Surrogate-model predictions

CaWO4 (001) (I4_1/a) covered by MoSi2 (101) (I4/mmm) was studied in estimated r²SCAN+rVV10 (remark: this method failed a lab check: work of separation), where its work of separation equals 0.64 J m⁻².